Estimates for ideal, clean interfaces

| crystal | theory | remark | W_sep [J m⁻²] |
|---|---|---|---|
| CdAs2(100) [I4_122]/BaCu2Se2(001) [Pnma] | estimated r2SCAN+rVV10 | - | 1 |
| PdTe(10-10) [P6_3/mmc]/W2B(001) [I4/mcm] | estimated r2SCAN+rVV10 | - | 3.22 |
| Ca4P2O(001) [I4/mmm]/SrZrN2(10-14) [R-3m] | estimated r2SCAN+rVV10 | - | 0.72 |
| InSe(0001) [P6_3/mmc]/SnS(100) [Pnma] | estimated r2SCAN+rVV10 | - | 0.28 |
| CrB(111) [Cmcm]/Mo5Si3(110) [I4/mcm] | estimated r2SCAN+rVV10 | - | 4.69 |
| MoP2(010) [Cmc2_1]/TiRu(110) [Pm-3m] | estimated r2SCAN+rVV10 | - | 3.34 |
| Im-3m W(110) on Pnma BaH2(001) | estimated r2SCAN+rVV10 | this method failed a lab check: work of separation | 1.74 |
| SrMg(111) [Pm-3m]/MoP2(010) [Cmc2_1] | estimated r2SCAN+rVV10 | - | 1.98 |
| P63/mmc Ti2AlN(0001) on P63/mmc BN(0001) | estimated r2SCAN+rVV10 | this method failed a lab check: work of separation | 0.9 |
| Pd(100) [Fm-3m]/InAs(110) [F-43m] | estimated r2SCAN+rVV10 | this method failed a lab check: work of separation | 2.71 |
| SnSe(010) [Cmcm]/CaCl2(100) [Pnnm] | estimated r2SCAN+rVV10 | - | 0.19 |
| P63/mmc Ti(10-10) on Fm-3m Au(100) | estimated r2SCAN+rVV10 | - | 4.18 |
| I-43d Cu15Si4(110) on Pm-3m YbPd(110) | estimated r2SCAN+rVV10 | - | 2.86 |
| RbAu(110) [Pm-3m]/SnTe(110) [Fm-3m] | estimated r2SCAN+rVV10 | - | 0.61 |
| CuScS2(11-20) [P3m1]/Al5C3N(0001) [P6_3/mmc] | estimated r2SCAN+rVV10 | - | 0.96 |
| CuInSe2(110) [I-42d]/Cu2ZnSiTe4(110) [I-42m] | estimated r2SCAN+rVV10 | - | 0.75 |
| Ba3SiO5(110) [I4/mcm]/La2Sn2O7(100) [Fd-3m] | estimated r2SCAN+rVV10 | - | 2.23 |
| Im-3m W(100) on P213 RhSi(100) | estimated r2SCAN+rVV10 | - | 4.52 |
| CuZn(110)/TiSi2(010) (C54 type) interface | estimated r2SCAN+rVV10 | this method has passed no lab check, and failed one on pairs that react | 2.63 |
| Ta(111) [Im-3m]/K3Bi(10-10) [P6_3/mmc] | estimated r2SCAN+rVV10 | this method failed a lab check: work of separation | 0.98 |
| CoB(110) [Pnma]/Zr3Te(110) [I-4] | estimated r2SCAN+rVV10 | - | 5.22 |
| Ni(111)/rhenium diboride-type ReB2(11−20) interface | estimated r2SCAN+rVV10 | this method has passed no lab check, and failed one on pairs that react | 4.77 |
| P21/m NbSe3(001) on R-3m CdCN2(01-12) | estimated r2SCAN+rVV10 | this method failed a lab check: work of separation | 0.56 |
| TiN(001)/MnP-type IrSi(011) interface | estimated r2SCAN+rVV10 | this method has passed no lab check, and failed one on pairs that react | 2.09 |